Estimated by a model fitted to DFT

[ML-estimated r2SCAN+rVV10] P63/mmc CuScO2(11-20) on F-43m AlP(100): work of separation = 2.23 J/m²
[ML-estimated r2SCAN+rVV10] Nb(110) (Im3̄m)/LaSe(100) (Fm3̄m) junction: work of separation = 1.91 J/m²
[ML-estimated r2SCAN+rVV10] Hf₃Te₂(001) (I4/mmm)/PrBr₃(101̄1) (P6₃/m) junction (remark: this method failed a lab check: work of separation): work of separation = 0.2 J/m²
[ML-estimated r2SCAN+rVV10] NaTaO₃(120)/Cd(0001) interface (remark: this method failed a lab check: a work of adhesion's change between two substrates): work of separation = 0.37 J/m²